Estimates for ideal, clean interfaces

Within surrogate r2SCAN+rVV10, the FeAl3Si2(001)/potassium lanthanum sulfide (10-14) interface (remark: this method failed a lab check: work of separation) is found to have a work of separation per unit area of 1.33 J m-2.

the Al-ended Ti2AlN(0001) (211 MAX type)/cerium(111) interface was studied in surrogate r2SCAN+rVV10 (remark: this method has passed no lab check, and failed one on pairs that react), where its interface separation energy equals 2.53 J m-2.